Estimated by a model fitted to DFT

zinc-blende ZnS, first-neighbour pair formed by an extra C atom between lattice sites and Hf substituting for Zn by ML-predicted HSE06 (remark: shallow levels aren't counted) => transition level for +1/0 relative to the VBM 1.75 eV
polar orthorhombic HfO2 (Pca21), Zr occupying one Hf site in the first coordination shell of interstitial Co by ML-predicted HSE06 (remark: shallow levels aren't counted) => ε(+2/+1) − E_V 2.81 eV
diamond-cubic Ge (Fd-3m), P replacing a Ge atom next to S in place of one Ge atom by estimated HSE06 => neutral complex dissociation energy 0.92 eV
wurtzite GaN, nearest-neighbour configuration of a single Li interstitial and the Be_i defect by estimated HSE06 (remark: shallow levels aren't counted) => +3/+1 level relative to the VBM 2.88 eV
cubic yttrium sesquioxide (Ia$\bar{3}$), defect pair of a substitutional Si impurity at the Y site and a vanadium interstitial defect by surrogate HSE06 (remark: shallow levels aren't counted) => (−1/−2) charge transition level above the VBM 5.1 eV
silicon, Sc substituting Si and migrating via a Si vacancy with charge -1 by ML-estimated HSE06 => long-range migration barrier 2.25 eV
α-quartz SiO2, nearest-neighbor pair of Hf at a Si site and B replacing a Si atom by surrogate HSE06 => binding energy of the -1 complex 0.31 eV
rutile GeO2, S_i carrying total charge -2 by estimated r2SCAN => energy barrier for diffusion (excluding formation) 0.75 eV
diamond (C), one Te atom in place of a host C atom immediately neighbouring P on the C sublattice by ML-HSE06 => neutral complex dissociation energy 0.78 eV
Si2N2O (Cmc21), W substituting for Si with a single Co interstitial as its nearest neighbour by ML-estimated HSE06 (remark: shallow levels aren't counted) => distance of the -1/-2 level below the conduction band 0.29 eV
Al2O3 (C2/m), arsenic hopping via vacancies, θ-phase, on O's site, paired with a vacancy of O, charge +3 by surrogate r2SCAN => rate-limiting migration barrier 2.47 eV
hexagonal La2O3 (P-3m1), Sr_La-Fe_i pair by estimated HSE06 (remark: shallow levels aren't counted) => ε(-1/-3) above the valence band maximum 5.22 eV
Hf0.5Zr0.5O2 in hafnia's polar orthorhombic form, with Hf and Zr in alternate (001) planes, extra N atom between lattice sites and one P atom in place of a host Hf atom side by side by ML-HSE06 => binding energy (positive if they attract) (P_Hf(+1) + N_i(+2) → P_Hf–N_i(+3)) 1 eV
3C-SiC, single As atom replacing C and the V_C defect on neighbouring sites by surrogate HSE06 => association energy for As_C(+1) + v_C(0) + e⁻ → As_C–v_C(0) 1.21 eV
wurtzite AlN, complex of Ga on the Al site and a Se_N substitution by ML-predicted HSE06 (remark: shallow levels aren't counted) => energy of the +3/+1 transition below the conduction band bottom 5.52 eV
ZnTe (F-43m), Te-site F with an adjacent Te vacancy, q = +3, zinc-blende by estimated HSE06 => energy barrier for diffusion (excluding formation) 1.35 eV